Output of a DFT surrogate for real and hypothetical materials

| formula | symmetry | functional | total IR intensity [km/mol] |
|---|---|---|---|
| ZnIn2GeN4 | Pmn21 | ML-r2SCAN | 7207 |
| Ca2BeO3 | P-3m1 | ML-r2SCAN | 4380 |
| BaAgAuS2 | Cmme | ML-r2SCAN+rVV10 and r2SCAN | 1206 |
| Ba2Si3O9 | P21 | ML-PBEsol+U | 8476 |